Throughout this document, values are a machine-learned model's estimates of what the named functional would produce, not calculations or measurements. Some random noise has been added.

Result for a defect pair in SiGe (F-43m) with one Co atom in place of a host Ge atom next to an extra Nb atom between lattice sites (remark: all defects neutral), ML-estimated HSE06 level, defect-defect binding energy: about 2.13 eV.
Our ML-estimated HSE06 estimate of the complex binding energy (sum of the two neutral formation energies minus that of the neutral pair) for Pt substituting for Si immediately neighbouring an extra Ru atom between lattice sites in Si is 1.5 eV.
The predicted vacancy-dopant cluster binding energy (amount by which the neutral cluster lies below all its isolated neutral parts) for a vacancy with one As and three In on neighbouring lattice sites in Ge, using ML-estimated HSE06, is 4.6 eV.
The ML-estimated HSE06 number for the interstitial binding energy (relative to the existing neutral cluster and a distant neutral interstitial, positive if bound) of the complex formed when N at an interstitial site joins the Ga3V cluster in silicon is 4.0 eV.
In the case of a defect pair in germanium with one Zn atom in place of a host Ge atom next to one Y atom in place of a host Ge atom, the defect binding energy (pair and separate parts all uncharged, positive means bound) from ML-estimated HSE06 is 1.2 eV.
Using ML-estimated HSE06, we find that the total cluster binding energy for a complex of one vacancy and three Zn and one P on adjoining lattice sites in germanium (remark: all defects neutral) is about 4.10 eV.
Estimated total binding energy for the vacancy-centred Se3SnV cluster in Si (remark: all defects neutral) (ML-estimated HSE06): 8.5 eV.
